Estimated by a model fitted to DFT

rhombohedral As (0001) on a tetragonal MnF2 (100) substrate | surrogate r2SCAN+rVV10 (remark: this method failed a lab check: work of separation) | ideal work of separation: 0.29 J/m²
P4/nmm ZrS(001) on Pnma PdSi(011) | surrogate r2SCAN+rVV10 | ideal work of separation: 1.07 J/m²
Pnma Nb2C(201) on I41/amd CaCrO4(110) | surrogate r2SCAN+rVV10 (remark: this method failed a lab check: work of separation) | ideal work of separation: 2.3 J/m²
orthorhombic Gd3NbO7 (010) on a cubic ZnS (100) substrate | surrogate r2SCAN+rVV10 | ideal work of separation: 1.02 J/m²
Pnma IrGe(001) on C2/c Cu6Sn5(001) | surrogate r2SCAN+rVV10 | ideal work of separation: 2.63 J/m²
bcc Na (110) on a hexagonal Cr2AlC (0001) substrate | surrogate r2SCAN+rVV10 | ideal work of separation: 1.3 J/m²
cubic Mg3NF3 (100) on a cubic BaSnO3 (100) substrate | surrogate r2SCAN+rVV10 | ideal work of separation: 3.17 J/m²
pyrite-type PdSb2 (111) on a hexagonal MoS2 (0001) substrate | surrogate r2SCAN+rVV10 (remark: this method failed a lab check: work of separation) | ideal work of separation: 0.77 J/m²
cubic PtSn2 (111) on a rhombohedral Ti8C5 (0001) substrate | surrogate r2SCAN+rVV10 | ideal work of separation: 2.99 J/m²
orthorhombic Co2Si (100) on an orthorhombic Si2N2O (110) substrate | surrogate r2SCAN+rVV10 (remark: this method failed a lab check: work of separation) | ideal work of separation: 2.66 J/m²
C15 YRh2 (111) on a PbFCl-type CaHBr (001) substrate | surrogate r2SCAN+rVV10 (remark: this method failed a lab check: work of separation) | ideal work of separation: 0.67 J/m²
cubic TiRu (110) on a rhombohedral Sb (01-15) substrate | surrogate r2SCAN+rVV10 | ideal work of separation: 2.39 J/m²